Machine-learning estimates (not first-principles results).

HfOI in R-3m by ML-r2SCAN+rVV10 → estimated dE_g^dir/d ln V -0.72 eV
barium carbide (BaC2) in I4/mmm by ML-r2SCAN meta-GGA → estimated dE_g^dir/d ln V 2.61 eV
Hg2SnAg4V2I14 in P-42m by ML-r2SCAN+rVV10 → estimated dE_g^dir/d ln V 0.95 eV
BaMnV2O7 in P21/c by ML-r2SCAN+U → estimated dE_g^dir/d ln V 3.00 eV
CuLaMgTe2S in Pm by ML-r2SCAN+rVV10 → estimated dE_g^dir/d ln V 1.19 eV
C4H10Cu4Au2O7 in P-1 by ML-r2SCAN+rVV10 → estimated dE_g^dir/d ln V 0.35 eV
manganese radium hydride (MnRa2H8) in C2/c by ML-r2SCAN+U → estimated dE_g^dir/d ln V 0.41 eV
S9H11ClN2O in P21 by ML-r2SCAN+rVV10 → estimated dE_g^dir/d ln V 0.64 eV
NaMgPdF6 in C2/c by ML-r2SCAN meta-GGA → estimated dE_g^dir/d ln V 0.56 eV
lanthanum magnesium telluride (La2MgTe4) in Fd-3m by ML-r2SCAN meta-GGA → estimated dE_g^dir/d ln V 1.53 eV
LaMnNbO6 in P-31c by ML-r2SCAN+U → estimated dE_g^dir/d ln V -3.44 eV
barium tantalum niobium oxide (BaTaNbO6) in P3 by ML-r2SCAN+rVV10 → estimated dE_g^dir/d ln V 0.13 eV